Machine-learning estimates, not calculations

Within ML-predicted HSE06, one Co atom in an interstitial position as a nearest neighbour of an extra K atom between lattice sites in theta-Al2O3 (remark: shallow levels aren't counted) is found to have a position of the +1/0 level above the VBM of 5.42 eV.
The 1NN complex of Be on the Sc sublattice with the Sn_Sc substitutional defect in bixbyite Sc2O3 was studied in ML-estimated HSE06 (remark: shallow levels aren't counted), where its E(+1/0) − E_VBM equals 0.86 eV.
Within surrogate HSE06, As on C's site next to interstitial F in 4H-SiC (remark: shallow levels aren't counted) is found to have a E(+2/0) − E_VBM of 0.44 eV.
Within ML-HSE06, the nearest-neighbour configuration of substitutional P on the N site and the As-on-N substitution in Si2N2O (Cmc21) (remark: shallow levels aren't counted) is found to have a transition level below conduction band (0/-2) of 0.67 eV.
Ni on Y moving with a neighbouring V_Y [-2] in Y2O3 (bixbyite) was studied in estimated r2SCAN, where its rate-limiting migration barrier equals 2.44 eV.
The C_Hf-F_O complex in HfO2 (Pca21) was studied in estimated HSE06, where its stabilization energy of the pair in C_Hf(-5) + F_O(-1) → C_Hf–F_O(-6) equals 2.04 eV.
Within estimated HSE06, the 0 state of the interstitial Pt atom in InGaAs2 (ordered zinc-blende) is found to have a migration barrier of 0.49 eV.
Within ML-predicted r2SCAN, the +2 state of Se_i in CdTe (zinc-blende) is found to have an activation energy for migration of 0.66 eV.
Sn on interstitial sites [0] in zinc-blende ZnTe was studied in surrogate r2SCAN, where its kinetic barrier to long-range diffusion equals 0.79 eV.
Within ML-estimated HSE06, the Re_Zr-Na_i complex in monoclinic ZrO2 is found to have a binding energy with pair and constituents neutral of 0.84 eV.
A F_O substitution paired with a lanthanum atom occupying a germanium site in rutile GeO2 (P42/mnm) was studied in ML-estimated HSE06 (remark: shallow levels aren't counted), where its ε(+1/0) − E_V equals 0.56 eV.
The N_Se-Ni_i complex in 2H-WSe2 was studied in estimated HSE06, where its fixed-charge binding energy (q = +1) equals 0.55 eV.
Within ML-estimated r2SCAN, interstitial manganese diffusion in MgO (Fm-3m) (rock-salt, charge +1) is found to have a migration barrier of 0.39 eV.
Within ML-predicted HSE06, the Pd_Si-S_Si complex in silicon (remark: shallow levels aren't counted) is found to have a (+2/+1) level measured from the valence band maximum of 0.24 eV.
Within ML-estimated HSE06, K substituting for Zn paired with Mg at a Zn site in crystalline InGaZnO4, with Ga and Zn ordered in rows is found to have a neutral-state association energy of 0.1 eV.
A single N interstitial as a nearest neighbour of P at a site normally held by O in fluorite CeO2 was studied in ML-HSE06 (remark: shallow levels aren't counted), where its +1/0 ionization level above the VBM equals 2.31 eV.